Estimates, from a fitted model

Columns: ML-estimated refractive index; ML-estimated heat of formation [eV per atom]
MgCd3PtBr3F9: 1.68, -2.05
Nb0.5Ta0.5BO4: 2.23, -2.92
Pr6Hf2Se7O6: 2.71, -2.92
Fe1.05V0.0025Mn0.0075Ge0.96H6O6: 1.71, -1.30
Be3Ga2Si6O18: 1.59, -2.98
YAgO2: 2.10, -2.53